Surrogate-model predictions

Task: estimate the estimated r²SCAN+rVV10 result for Fm-3m Pt(111) on I4/mmm OsAl2(001) (remark: this method failed a lab check: work of separation).
Answer: ideal work of separation 4.67 J/m2

Q: What does estimated r²SCAN+rVV10 give for Ti3AlC(100) on a FeSe2(101) substrate (remark: this method failed a lab check: work of separation)?
A: The ideal work of separation is 2.57 J/m2.

Q: What does estimated r²SCAN+rVV10 give for ScAs(100) on an AgCuS(010) substrate (remark: this method failed a lab check: work of separation)?
A: The ideal work of separation is 1.06 J/m2.

Q: What does estimated r²SCAN+rVV10 give for ScPt3(100) on a Ni3Se2(10-11) substrate?
A: The ideal work of separation is 2.17 J/m2.